Estimated by a model fitted to DFT

When the Be_Zn-S_O complex in wurtzite ZnO in P63mc is calculated with ML-predicted HSE06, the binding energy (attraction positive) for Be_Zn(+1) + S_O(+2) + h⁺ → Be_Zn–S_O(+4) is 0.86 eV.
We ran surrogate HSE06 on the Be interstitial directly beside the Ag-on-Si substitution in silicon and found that its association energy for Ag_Si(-1) + Be_i(0) → Ag_Si–Be_i(-1) is 1.49 eV.
We ran ML-predicted HSE on a vanadium interstitial defect paired with a Si-site vacancy in 4H-silicon carbide and found that its pairing energy for neutral defects (energy cost of separating the pair) is 5.83 eV.
When substitutional Sr on the Si site as a nearest neighbour of P at a site normally held by Si in β-Si3N4 is calculated with estimated HSE06, the binding energy associated with P_Si(+1) + Sr_Si(-1) → P_Si–Sr_Si(0) is 1.34 eV.
When substitutional Hf on the O site with W substituting for Hf as its nearest neighbour in polar orthorhombic HfO2 is calculated with ML-estimated HSE06, the binding energy of the -3 complex is 3.06 eV.
We ran ML-estimated HSE06 on substitutional Te on the O sublattice beside a Sr_Zr substitution in monoclinic ZrO2 in P21/c and found that its binding energy in the neutral charge state is 2.92 eV.
We ran surrogate HSE06 on silicon replacing an aluminum atom next to an extra, interstitial iron atom in wurtzite AlN in P63mc and found that its complex binding energy with E_F at the valence band's top is -1.52 eV.
When the Ba_Zn substitutional defect and Hf at a site normally held by Ga on neighbouring sites in crystalline InGaZnO4, with Ga and Zn ordered in rows is calculated with ML-predicted HSE06, the binding energy associated with Ba_Zn(+1) + Hf_Ga(+1) → Ba_Zn–Hf_Ga(+2) is -0.04 eV.
When a Ca_Y substitution paired with W replacing an Y atom in cubic Y2O3 is calculated with surrogate HSE06, the defect-pair binding energy for Ca_Y(-1) + W_Y(+1) → Ca_Y–W_Y(0) is 0.42 eV.
When a complex of Y occupying one Ga site and the Ta_Ga substitutional defect at nearest-neighbour separation in wurtzite GaN in P63mc is calculated with ML-HSE06, the neutral-state association energy is 0.26 eV.
When a nearest-neighbor pair of interstitial carbon and arsenic substituting for calcium in fluorite CaF2 is calculated with ML-HSE06, the binding energy (positive if they attract) (As_Ca(+1) + C_i(+2) → As_Ca–C_i(+3)) is 0.76 eV.
When the Sr-on-In substitution adjacent to Al substituting for In in cubic In2O3 is calculated with estimated HSE06, the pair binding energy (Al_In(0) + Sr_In(0) → Al_In–Sr_In(0)) is 0.59 eV.
When an extra Fe atom between lattice sites immediately neighbouring one Si atom in place of a host La atom in hexagonal La2O3 is calculated with ML-estimated HSE06, the fixed-charge binding energy (q = +5) is 0.61 eV.
When sodium on the zinc site beside chlorine at a sulfur site in zinc-blende ZnS is calculated with estimated HSE06, the binding energy for Cl_S(+1) + Na_Zn(-1) → Cl_S–Na_Zn(0) is 0.87 eV.
When the K_Mo-O_i pair in 2H-MoS2 in P63/mmc is calculated with ML-estimated HSE06, the energy gain upon K_Mo(+1) + O_i(0) → K_Mo–O_i(+1) is 0.81 eV.
We ran surrogate HSE06 on the 1NN complex of one Cl atom in place of a host O atom with Mo occupying one Ga site in monoclinic Ga2O3 and found that its association energy for Cl_O(+1) + Mo_Ga(+2) → Cl_O–Mo_Ga(+3) is -1.03 eV.
When substitutional F on the O sublattice next to Ni at an Al site in alpha-Al2O3 is calculated with ML-predicted HSE06, the binding energy evaluated at mid-gap is 0.94 eV.
When F on O's site next to Na on Ti's site in anatase (TiO2) is calculated with ML-estimated HSE06, the binding energy at E_F = mid-gap is 0.64 eV.
When a single Be atom replacing La and one K atom in an interstitial position on neighbouring sites in rhombohedral LaAlO3 is calculated with ML-predicted HSE06, the Fermi-level-dependent binding energy at mid-gap is 0.93 eV.
When an extra H atom between lattice sites and a single Zn atom replacing Ge side by side in germanium is calculated with ML-estimated HSE06, the complex binding energy for total charge -1 is 1.1 eV.
When substitutional Mn on the C site adjacent to the S_C substitutional defect in C in Fd-3m is calculated with ML-HSE06, the binding energy (positive if they attract) (Fermi level at mid-gap) is 2.46 eV.